Predictions of a model fitted to DFT.

monolayer ZrS2 on Ag(111) / ML-r²SCAN+rVV10 / unrelaxed separation energy per unit area: 0.85 J/m2
1L-BiOBr contacted by As(0001) / ML-r²SCAN+rVV10 / unrelaxed separation energy per unit area: 0.24 J/m2
1L-α-In2Se3 (octahedral In down) contacted by Ti3C2Cl2 / ML-r²SCAN+rVV10 / unrelaxed separation energy per unit area: 0.25 J/m2
1L-PdSe2 contacted by Ni(100) / ML-r²SCAN+rVV10 / unrelaxed separation energy per unit area: 3.41 J/m2
1L-InSe contacted by Rh(100) / ML-r²SCAN+rVV10 / unrelaxed separation energy per unit area: 1.89 J/m2
monolayer α-In2Se3 (tetrahedral In down) on IrO2(110) / ML-r²SCAN+rVV10 / unrelaxed separation energy per unit area: 1.08 J/m2
1L-α-In2Se3 (tetrahedral In down) contacted by Al(110) / ML-r²SCAN+rVV10 / unrelaxed separation energy per unit area: 0.71 J/m2
1L-GaTe contacted by MoSi2(110) / ML-r²SCAN+rVV10 / unrelaxed separation energy per unit area: 0.81 J/m2
1L-ZrNCl contacted by HfTe2 / ML-r²SCAN+rVV10 / unrelaxed separation energy per unit area: 0.20 J/m2
1L-Bi2Te3 contacted by Rh(100) / ML-r²SCAN+rVV10 / unrelaxed separation energy per unit area: 3.07 J/m2
1L-MoSi2N4 contacted by IrO2(110) / ML-r²SCAN+rVV10 / unrelaxed separation energy per unit area: 0.51 J/m2
monolayer PbI2 on Rh(100) / ML-r²SCAN+rVV10 / unrelaxed separation energy per unit area: 1.95 J/m2
1L-BiOBr contacted by NbSe2 / ML-r²SCAN+rVV10 / unrelaxed separation energy per unit area: 0.23 J/m2
1L-SnSe2 contacted by NiSi2(111) / ML-r²SCAN+rVV10 / unrelaxed separation energy per unit area: 0.91 J/m2
1L-WSe2 contacted by Ti2CCl2 / ML-r²SCAN+rVV10 / unrelaxed separation energy per unit area: 0.29 J/m2
1L-PdS2 contacted by NiSi2(110) / ML-r²SCAN+rVV10 / unrelaxed separation energy per unit area: 0.71 J/m2
1L-MoSi2N4 contacted by Ru(0001) / ML-r²SCAN+rVV10 / unrelaxed separation energy per unit area: 0.50 J/m2
1L-MoS2 contacted by AuIn2(111) / ML-r²SCAN+rVV10 / unrelaxed separation energy per unit area: 0.47 J/m2
1L-BiOBr contacted by Pb(111) / ML-r²SCAN+rVV10 / unrelaxed separation energy per unit area: 0.31 J/m2
monolayer SnSe2 on TaC(100) / ML-r²SCAN+rVV10 / unrelaxed separation energy per unit area: 1.24 J/m2
1L-GaS contacted by NbN(100) / ML-r²SCAN+rVV10 / unrelaxed separation energy per unit area: 1.12 J/m2
1L-MoSSe (Se side down) contacted by IrTe2 / ML-r²SCAN+rVV10 / unrelaxed separation energy per unit area: 0.32 J/m2
1L-MoSe2 contacted by Ag(100) / ML-r²SCAN+rVV10 / unrelaxed separation energy per unit area: 0.75 J/m2
1L-Bi2Se3 contacted by NbC(100) / ML-r²SCAN+rVV10 / unrelaxed separation energy per unit area: 0.66 J/m2
1L-BiOBr contacted by Cu(110) / ML-r²SCAN+rVV10 / unrelaxed separation energy per unit area: 0.55 J/m2
1L-MoS2 contacted by Y(0001) / ML-r²SCAN+rVV10 / unrelaxed separation energy per unit area: 2.11 J/m2
monolayer MoTe2 on In(101) / ML-r²SCAN+rVV10 / unrelaxed separation energy per unit area: 0.45 J/m2
1L-HfS2 contacted by Cu(110) / ML-r²SCAN+rVV10 / unrelaxed separation energy per unit area: 1.13 J/m2
1L-SnSe2 contacted by Bi(01-12) / ML-r²SCAN+rVV10 / unrelaxed separation energy per unit area: 0.41 J/m2
monolayer HfS2 on Rh(111) / ML-r²SCAN+rVV10 / unrelaxed separation energy per unit area: 1.64 J/m2
1L-PtTe2 contacted by In(001) / ML-r²SCAN+rVV10 / unrelaxed separation energy per unit area: 0.52 J/m2
1L-HfS2 contacted by Al(111) / ML-r²SCAN+rVV10 / unrelaxed separation energy per unit area: 0.51 J/m2